Surrogate-model predictions

crystal, space group, case, theory, migration barrier [eV]
SiC, "P63mc, hexagonal", "Hf(i) migration, 4H, charge state +1", surrogate r²SCAN, 2.16